Machine-learning estimates, not calculations

* 4H-SiC, O–Ge defect pair (O_i–Ge_C): ML-predicted HSE06 hybrid DFT binding energy (energy cost of separating the pair) for Ge_C^{0} + O_i^{-2} -> (Ge_C–O_i)^{-2} 0.09 eV
* wurtzite GaN [P6_3mc, no. 186], Y–C defect pair (Y_Ga–C_Ga): ML-HSE06 hybrid DFT binding energy (energy cost of separating the pair) for C_Ga^{+1} + Y_Ga^{0} -> (C_Ga–Y_Ga)^{+1} 0.6 eV
* monoclinic HfO2, hafnium divacancy (Vac_Hf–Vac_Hf): ML-predicted HSE06 hybrid DFT binding energy (energy cost of separating the pair) for Vac_Hf^{-1} + Vac_Hf^{-1} -> (Vac_Hf–Vac_Hf)^{-2} 1.62 eV